Approximate values from a learned model for real and hypothetical materials.

Calculations on RuS2(100) (Pa-3)/BiOCl(001) (P4/nmm) with ML-r2SCAN+rVV10 with HSE06 band edges yield a barrier height for holes going from the film to the substrate of 2.4 eV.
Calculations on ZnCO3(10-14) (R-3c)/CuGaS2(101) (I-42d) with ML-r2SCAN+rVV10 with HSE06 band edges yield a barrier height for holes going from the film to the substrate of -2.9 eV.
Calculations on P42/mnm MgF2(100) on I-42d CuAlS2(110) with ML-r2SCAN+rVV10 with HSE06 band edges yield a barrier height for holes going from the film to the substrate of -5.8 eV.
Calculations on InGaP2(001) (P-4m2) [zincblende (100)]/InGaN2(010) (Pmc21) [wurtzite (10-10)] with ML-r2SCAN+rVV10 with HSE06 band edges yield a barrier height for holes going from the film to the substrate of 0.7 eV.
With ML-r2SCAN+rVV10 with HSE06 band edges, we obtain for BaHBr(101) (P4/nmm)/ZnO(11-20) (P63mc) a barrier height for holes going from the film to the substrate of 0.3 eV.
With ML-r2SCAN+rVV10 with HSE06 band edges, we obtain for MoSe2(0001) (P63/mmc)/InGaSb2(001) (P-4m2) [zincblende (100)], coincidence cell 2 a barrier height for holes going from the film to the substrate of -1.1 eV.
With ML-r2SCAN+rVV10 with HSE06 band edges, we obtain for F-43m CdS(110) on I4/mcm Ba3SiO5(112), fit 2 a barrier height for holes going from the film to the substrate of -0.9 eV.
Calculations on RbLaO2(10-14) (R-3m)/CdS(110) (F-43m) with ML-r2SCAN+rVV10 with HSE06 band edges yield a barrier height for holes going from the film to the substrate of 0.0 eV.
Calculations on Si(100) (Fd-3m)/AgYTe2(001) (P-421m) with ML-r2SCAN+rVV10 with HSE06 band edges yield a barrier height for holes going from the film to the substrate of 0.3 eV.
With ML-r2SCAN+rVV10 with HSE06 band edges, we obtain for Zn3P2(100) (P42/nmc)/MoTe2(0001) (P63/mmc) a barrier height for holes going from the film to the substrate of 0.5 eV.
With ML-r2SCAN+rVV10 with HSE06 band edges, we obtain for GaN(10-10) (P63mc)/CsH(100) (Fm-3m) a barrier height for holes going from the film to the substrate of 0.6 eV.
With ML-r2SCAN+rVV10 with HSE06 band edges, we obtain for F-43m InAs(110) on I-42d CuGaSe2(110), fit 2 a barrier height for holes going from the film to the substrate of 0.2 eV.
Calculations on Ca3VN3(100) (Cmcm)/Ca2AsI(10-14) (R-3m) with ML-r2SCAN+rVV10 with HSE06 band edges yield a barrier height for holes going from the film to the substrate of 0.2 eV.
With ML-r2SCAN+rVV10 with HSE06 band edges, we obtain for BaF2(110) (Fm-3m)/RbHgF3(110) (Pm-3m) a barrier height for holes going from the film to the substrate of -2.3 eV.
Calculations on LaCrO3(100) (Pnma)/BaSnO3(100) (Pm-3m) with ML-r2SCAN+rVV10 with HSE06 band edges yield a barrier height for holes going from the film to the substrate of 1.2 eV.
Calculations on KMgF3(110) (Pm-3m)/RuAs2(001) (Pnnm) with ML-r2SCAN+rVV10 with HSE06 band edges yield a barrier height for holes going from the film to the substrate of -5.9 eV.
Calculations on CuGaS2(110) (I-42d)/LaTaO4(100) (P21/c), coincidence cell 2 with ML-r2SCAN+rVV10 with HSE06 band edges yield a barrier height for holes going from the film to the substrate of 2.9 eV.
With ML-r2SCAN+rVV10 with HSE06 band edges, we obtain for LuTaO4(11-1) (P2/c)/ScAlN2(010) (Pmc21) [wurtzite (10-10)] a barrier height for holes going from the film to the substrate of -2.1 eV.
With ML-r2SCAN+rVV10 with HSE06 band edges, we obtain for NdBO3(011) (Pnma)/GeC(110) (F-43m) (remark: 4f levels left out) a barrier height for holes going from the film to the substrate of -2.2 eV.
With ML-r2SCAN+rVV10 with HSE06 band edges, we obtain for P42/nmc HgI2(001) on I41/a SrMoO4(001) a barrier height for holes going from the film to the substrate of 1.7 eV.
With ML-r2SCAN+rVV10 with HSE06 band edges, we obtain for F-43m GaSb(110) on I-42m Ag2BaGeS4(100) a barrier height for holes going from the film to the substrate of 0.8 eV.
With ML-r2SCAN+rVV10 with HSE06 band edges, we obtain for P63mc PbI2(0001) [4H polytype] on R-3m RbLuSe2(0001) a barrier height for holes going from the film to the substrate of -2.7 eV.
With ML-r2SCAN+rVV10 with HSE06 band edges, we obtain for BeO(10-10) (P63mc)/HfO2(111) (Fm-3m) a barrier height for holes going from the film to the substrate of -0.4 eV.
With ML-r2SCAN+rVV10 with HSE06 band edges, we obtain for P-3m1 CaO2H2(0001) on Pca21 HfO2(100) a barrier height for holes going from the film to the substrate of 0.2 eV.
Calculations on P42/mnm GeO2(110) on P213 FeSi(100) with ML-r2SCAN+rVV10 with HSE06 band edges yield a barrier height for holes going from the film to the substrate of -2.7 eV.
With ML-r2SCAN+rVV10 with HSE06 band edges, we obtain for P63mc GaN(10-10) on Pnnm RuP2(010) a barrier height for holes going from the film to the substrate of -1.1 eV.
With ML-r2SCAN+rVV10 with HSE06 band edges, we obtain for SnS2(0001) (P-3m1)/CuInSe2(101) (I-42d) a barrier height for holes going from the film to the substrate of -1.4 eV.
Calculations on Lu2SiO5(20-1) (C2/c)/CdSnP2(110) (I-42d) with ML-r2SCAN+rVV10 with HSE06 band edges yield a barrier height for holes going from the film to the substrate of -2.8 eV.
With ML-r2SCAN+rVV10 with HSE06 band edges, we obtain for Ga2O3(01-12) (R-3c)/ThS2(100) (Pnma) a barrier height for holes going from the film to the substrate of -2.6 eV.
Calculations on YI3(0001) (R-3)/BAs(111)A (F-43m), coincidence cell 2 with ML-r2SCAN+rVV10 with HSE06 band edges yield a barrier height for holes going from the film to the substrate of -1.8 eV.
With ML-r2SCAN+rVV10 with HSE06 band edges, we obtain for BaF2(110) (Fm-3m)/Ba3Nb2O8(01-12) (R-3m) a barrier height for holes going from the film to the substrate of -2.1 eV.
Calculations on CsPbBr3(110) (Pm-3m)/CuGaS2(110) (I-42d), coincidence cell 2 with ML-r2SCAN+rVV10 with HSE06 band edges yield a barrier height for holes going from the film to the substrate of 0.1 eV.